Crystal & Method & Remark & Young's modulus of elasticity [GPa] \\
\hline
amorphous Co64B31Si5 & ML-r2SCAN & a learned potential made the glass; the modulus is about 15% above a fully relaxed glass's & 211 \\
melt-quenched amorphous SnO₂-WO₃-In₂O₃ (molar ratio 52.5:38.3:9.3) & ML-r²SCAN+rVV10 & a learned potential made the glass & 82 \\
amorphous Ni51Si49 oxide & ML-r²SCAN+rVV10 & a learned potential made the glass & 76 \\
melt-quenched amorphous ZnO-SiO₂-HfO₂ (molar ratio 52:35:13) & ML-r²SCAN+rVV10 & a learned potential made the glass & 89 \\
a-Co₅₆Ta₂₃B₂₁ & ML-r2SCAN & a learned potential made the glass; the modulus is about 15% above a fully relaxed glass's & 203 \\
melt-quenched amorphous Ga₄₀S₄₀Se₂₀ & ML-r²SCAN+rVV10 & a learned potential made the glass & 40.8 \\
amorphous Si65Sc19H9O7 at 2.374 g/cm³ & ML-r²SCAN+rVV10 & a learned potential made the glass & 107 \\
a-Co₈₆Hf₈B₆ & ML-r2SCAN & a learned potential made the glass; the modulus is about 15% above a fully relaxed glass's & 154 \\
a-Co₄₅Fe₄₄B₆Ta₅ & ML-r2SCAN & a learned potential made the glass; the modulus is about 15% above a fully relaxed glass's & 160 \\
melt-quenched amorphous W₅₆Si₄₄ & ML-r2SCAN & a learned potential made the glass; the modulus is about 15% above a fully relaxed glass's & 222 \\
amorphous Te54Nb30La16 oxide & ML-r²SCAN+rVV10 & a learned potential made the glass & 53 \\
melt-quenched amorphous Hf₀.₅₅Al₀.₄Si₀.₀₅O₁.₄₇N₀.₂₂ & ML-r²SCAN+rVV10 & a learned potential made the glass & 156 \\
amorphous Hf46La29Ba20Al5 oxide & ML-r²SCAN+rVV10 & a learned potential made the glass & 85 \\
melt-quenched amorphous H₅₆Al₄₄ & ML-r2SCAN & a learned potential made the glass; the modulus is about 15% above a fully relaxed glass's & 69 \\
melt-quenched amorphous Si₀.₂₆C₀.₁N₀.₂₆H₀.₃₈ (mass density 2.376 g cm⁻³) & ML-r²SCAN+rVV10 & a learned potential made the glass & 139 \\
melt-quenched amorphous HfO₂-ZrO₂-BaO (molar ratio 81:12:7) & ML-r²SCAN+rVV10 & a learned potential made the glass & 134 \\
melt-quenched amorphous Ta₂O₅-Ga₂O₃-Nb₂O₅ (molar ratio 64:22:14) & ML-r²SCAN+rVV10 & a learned potential made the glass & 85 \\
melt-quenched amorphous Hf₀.₄La₀.₃₁Al₀.₂₉O₁.₃₇N₀.₂₂ & ML-r²SCAN+rVV10 & a learned potential made the glass & 115 \\
melt-quenched amorphous S₆₃Si₂₀Te₁₃Sb₄ & ML-r²SCAN+rVV10 & a learned potential made the glass & 13.1 \\
amorphous Ni74Nb13Si8Ta5 oxide & ML-r²SCAN+rVV10 & a learned potential made the glass & 100 \\
melt-quenched amorphous Zr₀.₅₈Sc₀.₃Nb₀.₁₂O₀.₄₁N & ML-r²SCAN+rVV10 & a learned potential made the glass & 151 \\
melt-quenched amorphous Hf₀.₅₂La₀.₂₈Si₀.₂O₁.₆₂N₀.₁₆ & ML-r²SCAN+rVV10 & a learned potential made the glass & 109 \\
amorphous Si47B43Ag10 oxide & ML-r²SCAN+rVV10 & a learned potential made the glass & 43.0 \\
melt-quenched amorphous Si₀.₄₆C₀.₀₉H₀.₄₅ (mass density 1.803 g cm⁻³) & ML-r²SCAN+rVV10 & a learned potential made the glass & 52.3 \\